Estimated by a model fitted to DFT

We ran ML-hybrid DFT (HSE06) on S incorporated on the Se sublattice adjacent to interstitial O (S(Se)–O(i)) in zinc-blende ZnSe and found that its binding energy (positive if they attract) (S_Se(0) + O_i(0) → S_Se–O_i(0)) is 0.28 eV.